Machine-learning estimates for known or invented materials (not simulated directly):

Crystal  Symmetry  System  Functional  Remark  Result
Rb₂YSbS₄  R3̄m  S antisite on the Rb site, Δμ at the growth limit of lowest defect ΔHf  ML-r²SCAN+rVV10 with HSE06 band edges  further charges may be stable  formation energy (EF = Eg/2) 0.9 eV
zinc tin diphosphide  I4̄2d  Sn-site Al  ML-r²SCAN with HSE06 band edges  further charges may be stable  (0/1−) acceptor level above the valence band 0.0 eV
Sr₄ZnO₅  Cmc2₁  -  ML-HSE06  -  estimated energy gap 3.8 eV
Rb₃Mn₆Ag₄Se₃Cl₂₅  P1  -  ML-r²SCAN+U+rVV10  -  me* 5 mₑ
CuBSeS  Cc  Se-site P  ML-r²SCAN with HSE06 band edges  further charges may be stable  (0/1−) acceptor level above the valence band 0.5 eV
interface of In₀.₂₅Ga₀.₇₅As₀.₇₅Sb₀.₂₅ with AlGaP (Al content 6.25%), (001) orientation, at the in-plane lattice constant of InAs  -  -  ML-HSE06 + SOC  this method failed a lab check  conduction-band edge of Al₀.₀₆₂₅Ga₀.₉₃₇₅P above that of In₀.₂₅Ga₀.₇₅As₀.₇₅Sb₀.₂₅ 0.2 eV
AgBTeS  Cc  -  ML-HSE06  -  estimated energy gap 2.0 eV
Al₃C  P2₁/m  -  ML-r2SCAN  -  estimated energy gap 0.0 eV
baghdadite (Ca₃ZrSi₂O₉)  -  Ca-site Y  ML-HSE06  further charges may be stable  (0/1−) acceptor level above the valence band 5.9 eV
glassy SiO₂-La₂O₃-TiO₂ (16.2 mol% TiO₂ and 15.6 mol% La₂O₃, balance SiO₂)  -  -  ML-r2SCAN  a learned potential made the glass  static relative permittivity 11
amorphous Sn62In38 oxide  -  -  ML-r²SCAN+rVV10  a learned potential made the glass  modulus of elasticity in tension 121 GPa
SrLa₂MnO₆  C2  -  ML-r²SCAN+U  -  hole eff. mass 5 mₑ